amorphous Y92Ge5Mg3 oxynitride with 28% N
functional: ML-r²SCAN+rVV10
remark: a learned potential made the glass
energy of formation: -3.1 eV atom⁻¹

Na2Se(111) on top of Ba2TiO4(001), coincidence cell 2
functional: ML-r²SCAN+rVV10
remark: this method failed a lab check
W_sep: 0.6 J/m²

tetragonal FrRbFe2Br8 (P4/mbm, #127)
functional: ML-HSE06
high-frequency dielectric constant: 3.2

Y3BiO3 (C2/m), (001) surface, from the bulk band edges
functional: ML-r²SCAN
ionisation energy: 2.3 eV

tetragonal Ba2TaO4(102) surface (I4/mmm, #139)
functional: ML-r²SCAN+rVV10
E_surf: 0.9 J/m²

cubic Mn2FeNd3Se8(100) surface (P-43m, #215), from the bulk band edges
functional: ML-HSE06
remark: 4f levels left out
ionisation energy: 6.0 eV

rhombohedral CsB4O6 (R-3c, #167)
functional: ML-r²SCANh
remark: without LO-TO splitting
highest optical phonon frequency at Γ: 1591 cm-1

orthorhombic YF3 (Cmcm, #63)
functional: ML-r²SCAN+rVV10
electron effective mass: 1.9 m_0

hexagonal BiTa7O19 (P-6c2, #188)
functional: ML-r²SCAN
remark: without LO-TO splitting
highest optical phonon frequency at Γ: 960 cm-1

hexagonal Fe3Zn (P6_3/mmc, #194)
functional: ML-PBEsol
intrinsic resistivity at 300 K: 17 μΩ-cm

Pt(111) on W2C(101) (ζ-Fe2N structure)
functional: ML-r²SCAN+rVV10
remark: this method failed a lab check
W_sep: 4.4 J/m²

monoclinic KClO3 (P2_1/m, #11)
functional: an ML model of an optimally tuned hybrid with spin-orbit coupling
predicted band gap: 9.8 eV

a-In50Ge7Se43 (at.%)
functional: ML-r²SCAN+rVV10
remark: a learned potential made the glass
mass density: 5.9 g/cm3

tetragonal Y2ThRu3 (P4/mmm, #123)
functional: ML-r²SCAN
heat of formation: -0.4 eV atom⁻¹

monoclinic SrBi4O9 (P2/c, #13)
functional: ML-r²SCAN
isotopically pure average lattice thermal conductivity at 300 K (r2SCAN, BTE): 1.5 W/mK

orthorhombic C8H12S2 (Cmce, #64)
functional: ML-r²SCAN+rVV10
remark: without LO-TO splitting
highest optical phonon frequency at Γ: 3107 cm-1

monoclinic CsLaAs2O7 (P2_1/c, #14)
functional: ML-r²SCAN
heat of formation: -2.2 eV atom⁻¹

rhombohedral SrCa2V2O8 (R-3, #148), calculated at 300 K
functional: ML-r²SCAN
lattice thermal conductivity without isotope scattering: 1.6 W/mK

monoclinic Ba2Sr3Y6Cr4S20 (P2_1/c, #14)
functional: ML-r²SCAN and r²SCAN+rVV10
high-frequency dielectric constant: 6.7

monoclinic C12H8CoN4O2 (P2_1/c, #14), sodium interstitial (Na_i)
functional: an ML model of the study of a defect (r²SCAN, against HSE06's band edges, with one trapped carrier's self-interaction removed)
remark: further charges may be stable
defect formation energy for a midgap Fermi level, minimized over the allowed atomic chemical potentials: 1.3 eV

orthorhombic Ta5B6 (Cmmm, #65)
functional: ML-r²SCAN
K_0: 312 GPa

a-SiO2–Nb2O5–HfO2 (73.7 mol% SiO2, 17 mol% Nb2O5, 9.4 mol% HfO2)
functional: ML-r²SCAN
remark: a learned potential made the glass
dielectric constant κ (static): 7.1

amorphous Si62Mg34Y4 oxide
functional: an ML model of a learned potential
mass density: 2.6 g/cm3

a-HfO2/HfPd interface
functional: ML-r²SCAN
remark: a learned potential made the glass; this method failed a lab check
gate electrode EWF: 3.6 eV